In place of calculations or measurements, all entries below give a machine-learned model's estimate of what the named method would yield. Some random noise has been added.

As for Nb on Hf's site next to interstitial Au in HfO2 (Pca21), the association energy for neutral defects (> 0 is attractive) with ML-estimated HSE06 hybrid DFT comes out at 3.3 eV.
For a nearest-neighbor V_O–Co_i pair in baddeleyite (zirconium(IV) oxide), we find the ML-estimated HSE06 hybrid DFT complex binding energy (energy released on pairing) for neutral pair from neutral constituents to be 1.12 eV.
At the ML-estimated HSE06 hybrid DFT level, the defect binding energy (pair and separate parts all uncharged, positive means bound) for one Au atom in place of a host Te atom and an added C atom on top of the layer in adjacent positions in the 1L-MoTe2 lattice is 1.3 eV.
The predicted pairing energy for neutral pair from neutral constituents (positive means attraction) for the (Ga_Sc–V_O) defect complex in C-type scandium sesquioxide, using ML-estimated HSE06 hybrid DFT, is 0.6 eV.
Note on a complex of a Bi dopant on an O site and a Sb dopant on an O site (Bi_O–Sb_O) in wurtzite zinc oxide: binding energy for neutral defects (energy cost of separating the pair) with ML-estimated HSE06 hybrid DFT is 1.32 eV.
We report the ML-estimated HSE06 hybrid DFT complex binding energy (neutral pair from neutral constituents, positive if bound) for a defect pair of a bismuth dopant on an oxygen site and a gold dopant on a hafnium site in HfO2 (Pca21) as 4.61 eV.
